- RuPd2IrIn2F16 [P312, no. 149]: ML-DFT (r2SCAN) hole effective mass mh* 18.0 m0
- Ge0.41Te0.27P0.17As0.15 glass: ML-r2SCAN+rVV10 (remark: a learned potential made the glass) mass density 5.01 g/cm3
- Ba3PrMg8P8O32 [P3, no. 143]: ML-PBE0 (remark: 4f levels left out) estimated energy gap 1.51 eV
- Ba4Na6Mg2As3P3 [P-1], temperature: 300: ML-r2SCAN+rVV10 κL (avg., isotopically pure, 300 K, r2SCAN-BTE) 1.16 W/mK
- Fm-3m YH2(111) on Pm-3m MgAu(111): ML-r2SCAN+rVV10 (remark: this method failed a lab check) W_sep 1.66 J m-2
- Sc12InCu3B2N6 [Pm]: ML-DFT (r2SCAN) plasma energy ħω_p 2.47 eV
- WReZnNaRa4O12 [P-1, no. 2], (010) surface, from the bulk band edges: ML-hybrid DFT (HSE06) VBM depth below vacuum 5.91 eV
- Sr0.82Te0.18Ox glass: ML-r2SCAN+rVV10 (remark: a learned potential made the glass) ΔEf -2.68 eV per atom
- amorphous SiO2/HfO2 with an oxide layer of 75% W and 25% Pr: ML-DFT (r2SCAN) (remark: a learned potential made the glass; this method failed a lab check; the HfO2 is largely crystalline) threshold voltage shift -0.310 V
- Fddd RuAl2(111) on Fm-3m MnSe(100): ML-r2SCAN+rVV10 with HSE06 band edges barrier height for holes going from RuAl2 to MnSe 1.28 eV
- Gd2Si2O7 [C2/c, no. 15]: ML-hybrid DFT (HSE06) estimated energy gap 6.69 eV
- HfSiF8 [Pnma]: ML-hybrid DFT (HSE06) estimated energy gap 8.97 eV
- Fe3Al (110)/cubic C (110) contact: ML-r2SCAN+rVV10 with HSE06 band edges (remark: this method failed a lab check) Schottky barrier to the conduction band 4.29 eV
- CdHg2Te2S [Cmc21, no. 36]: ML-r2SCAN+D4 compression modulus 46.5 GPa
- Zn2SeS [R3m, no. 160], Li replacing Zn, in the growth that favours it most: ML-r2SCAN with HSE06 band edges (remark: further charges may be stable) defect formation enthalpy with the Fermi energy at midgap -0.20 eV
- Ni14Cu9Zn7Sc15Mg2 [Pmn21, no. 31]: ML-DFT (r2SCAN) compression modulus 112 GPa